# Learned estimates of DFT results for known or invented materials

formula; space group; theory; crystal binding energy relative to isolated atoms [eV/atom]
TaNb3Sb4O20; I4122; ML-r²SCAN; 5.5
HfV3CuSb8Mo3; P1; ML-r2SCAN+rVV10; 4.3
Ba2TiS4; P21/c; ML-r2SCAN+rVV10; 5.2
tetragonal CaGe3Ni2; I4/mmm; ML-r²SCAN; 4.3
tetragonal O5Sb4; P4_2/nmc; ML-r2SCAN+rVV10; 4.1
monoclinic Ac2K3O6Y; C2/m; ML-r2SCAN+rVV10; 5.6
monoclinic GaGe4Ni2Sc4; C2/m; ML-r²SCAN; 4.8
NbAu4Si; C2/m; ML-r²SCAN; 4.2
hexagonal Al3AuLa3Sn2; P-62m; ML-r²SCAN; 4.3
tetragonal Al3CaP; I-4; ML-r²SCAN; 3.7
monoclinic InIr4Nb8; C2/m; ML-r²SCAN; 6.8
triclinic In2MoN4; P1; ML-r²SCAN; 4.4